Estimates from a network trained on simulations for possibly hypothetical materials (not simulated directly).

When the (100) surface of CdAl4As4S (I-4) is calculated with ML-r2SCAN+rVV10, the estimated E_gap at the surface is 1.5 eV.

When the (010) surface of Ag2CrSiTe3Se (Cm) is calculated with ML-r2SCAN+rVV10, the estimated E_gap at the surface is 0.3 eV.

When the monoclinic ordered CaGe0.5Si0.5N2(102) surface (P21, no. 4) is calculated with ML-r²SCAN, the estimated E_gap at the surface is 2.3 eV.

When the (100) surface of Na2H4TeO6 (C2/c) is calculated with ML-r²SCAN, the estimated E_gap at the surface is 3.6 eV.

When the cubic TaCoBa2O6(110) surface (Fm-3m, no. 225) is calculated with ML-r2SCAN+U, the estimated E_gap at the surface is 1.2 eV.

We ran ML-r2SCAN+U on the orthorhombic NiFeO5P(010) surface (Pnma, no. 62) and found that its estimated E_gap at the surface is 2.2 eV.

When the trigonal W3Te2S4(11-20) surface (P3m1, no. 156) is calculated with ML-r2SCAN+rVV10, the estimated E_gap at the surface is 0.0 eV.

When the cubic BaO(211) surface (Pm-3m, no. 221) is calculated with ML-r2SCAN+rVV10, the estimated E_gap at the surface is 2.2 eV.

When the monoclinic ReO2Br3(10-4) surface (P21/c, no. 14) is calculated with ML-r2SCAN+rVV10, the estimated E_gap at the surface is 1.5 eV.

We ran ML-r2SCAN+rVV10 on the triclinic BaSb2F12(010) surface (P-1, no. 2) and found that its estimated E_gap at the surface is 5.7 eV.

We ran ML-r2SCAN+rVV10 on the (011) surface of Ba2PbS3 (Immm) and found that its estimated E_gap at the surface is 2.2 eV.

When the monoclinic AgYCaTe3(101) surface (P21/m, no. 11) is calculated with ML-r2SCAN+rVV10, the estimated E_gap at the surface is 0.6 eV.

We ran ML-r2SCAN+rVV10 on the (010) surface of Na2CdSb(SH)S3 (P-1) and found that its estimated E_gap at the surface is 3.0 eV.

When the (112) surface of NbBO4 (I41/amd) is calculated with ML-r²SCAN, the estimated E_gap at the surface is 3.0 eV.

When the (10-2) surface of Cs2F5 (P-1) is calculated with ML-r²SCAN, the estimated E_gap at the surface is 1.8 eV.

When the (100) surface of CaDy2CuO5 (P4/mbm) is calculated with ML-r²SCAN (remark: 4f levels left out), the estimated E_gap at the surface is 1.1 eV.

When the (110) surface of Fr3RhH6 (Fm-3m) is calculated with ML-r²SCAN, the estimated E_gap at the surface is 2.5 eV.

We ran ML-r²SCAN on the rhombohedral RhMoF6(10-11) surface (R-3, no. 148) and found that its estimated E_gap at the surface is 0.9 eV.

When the monoclinic IrNd3O7(100) surface (Pm, no. 6) is calculated with ML-r²SCAN (remark: 4f levels left out), the estimated E_gap at the surface is 0.3 eV.

When the (001) surface of HfV2O5 (P21/c) is calculated with ML-r2SCAN+U, the estimated E_gap at the surface is 0.9 eV.

When the trigonal LaCN2(01-12) surface (P3121, no. 152) is calculated with ML-r²SCAN, the estimated E_gap at the surface is 2.0 eV.

We ran ML-r²SCAN on the monoclinic Ga2Mg3P4(110) surface (C2/c, no. 15) and found that its estimated E_gap at the surface is 1.3 eV.

When the orthorhombic Cr4MgSi4O15(001) surface (Fddd, no. 70) is calculated with ML-r2SCAN+U, the estimated E_gap at the surface is 1.8 eV.

When the (10-1) surface of Sr2InRhO6 (P21/c) is calculated with ML-r²SCAN, the estimated E_gap at the surface is 0.2 eV.